Calculated results with some random noise added

compound	space group	case	theory	remark	result
4H-SiC	P63mc	B on Si's site next to C on Si's site	approximate HSE06	-	binding energy (attraction positive) for B_Si(0) + C_Si(0) + h⁺ → B_Si–C_Si(+1) 0.99 eV
baddeleyite-type HfO2	-	substitutional S on the O site paired with Sc substituting for Hf at nearest-neighbour distance	approximate HSE06	S_O–Sc_Hf(+5) may not be converged; the host may rearrange around S_O(+6); S_O(+6) may not be converged; a level of S_O–Sc_Hf may be missing	reaction energy gain for S_O(+6) + Sc_Hf(-1) → S_O–Sc_Hf(+5) 2.01 eV